Properties predicted by machine learning for known or invented materials

Crystal  Space group  Functional  States at Fermi level [per eV per atom]
Al$_9$Pb  Cmmm  ML-r2SCAN  0.388
YMn4Ge6  Fm-3m  ML-r2SCAN  0.396
Y6Ge2Ir  I4/mmm  ML-r2SCAN  0.66
La$_3$In$_8$Al$_3$  Immm  ML-r2SCAN  0.334
V4BTe5  C2/m  ML-r2SCAN  0.326
HfCu$_5$Zn$_7$  Fm-3m  ML-r2SCAN  0.318
CaCoP$_6$  C2/m  ML-r2SCAN  0.272
LaZnIn$_2$Sn  I4mm  ML-r2SCAN  0.401
Pr$_2$Th  R-3m  ML-r2SCAN  1.24
TiTa$_{14}$Ge$_3$O$_9$  P3  ML-r2SCAN  0.265
Rh$_2$AuSn$_4$  R-3m  ML-r2SCAN  0.387
Pt$_2$GaTe  P-6m2  ML-r2SCAN+rVV10  0.431
Mn$_4$AlGe  C2/m  ML-r2SCAN+rVV10  0.486
CaLa$_3$P$_4$  Pm-3m  ML-r2SCAN+rVV10  0.72
CaLa2Rh  R-3m  ML-r2SCAN  0.91
titanium nitride iodide  P4/nmm  ML-r2SCAN+rVV10  0.121